Output of a DFT surrogate for possibly hypothetical materials.

With ML-r2SCAN, we obtain for the (0001) surface of Cs5Ba2 (R-3m) a work function of 2.03 eV.

With ML-r2SCAN, we obtain for hafnium silicate with a crystalline Mo3PdC4 metal gate, interfacial oxygen 4.5 nm⁻² (remark: a learned potential made the glass; this method failed a lab check) an effective work function of 4.66 eV.